Estimated by a model fitted to DFT

When Pd migration by the interstitial mechanism in GaAs (F-43m) (zinc-blende, charge 0) is calculated with ML-estimated HSE06, the migration barrier is 0.35 eV.
We ran ML-r²SCAN on Co migration by the interstitial mechanism in ZnO (P63mc) (wurtzite, charge 0) and found that its migration barrier is 0.53 eV.
When S interstitial migration in cadmium telluride (CdTe) (neutral) is calculated with ML-estimated HSE06, the migration barrier is 0.66 eV.
When diffusion of Mo-site S via Mo vacancies in molybdenum (Mo) is calculated with estimated r²SCAN, the migration barrier is 1.42 eV.
We ran estimated r²SCAN on diffusion of O-site Te via O vacancies in monoclinic hafnium oxide (neutral) and found that its migration barrier is 3.32 eV.
We ran ML-r²SCAN on Sb migration by the vacancy mechanism in NiSi2 (Fm-3m) (fluorite-type, on Si's site, paired with a vacancy of Si) and found that its migration barrier is 1.74 eV.
When Al interstitial migration in ordered crystalline IGZO (+1 charge state) is calculated with surrogate HSE06, the migration barrier is 1.13 eV.
We ran ML-estimated HSE06 on Zn interstitial migration in monoclinic zirconia (neutral) and found that its migration barrier is 2.17 eV.
When Mn interstitial migration in 3C-silicon carbide (neutral) is calculated with surrogate r²SCAN, the migration barrier is 2.13 eV.
We ran ML-predicted r²SCAN on Mo interstitial migration in bixbyite indium oxide (+2 charge state) and found that its migration barrier is 1.65 eV.
When Hf interstitial migration in cuprite cuprous oxide (+4 charge state) is calculated with ML-r²SCAN, the migration barrier is 1.19 eV.
We ran surrogate HSE06 on O interstitial migration in aluminum nitride (AlN) (+2 charge state) and found that its migration barrier is 2.35 eV.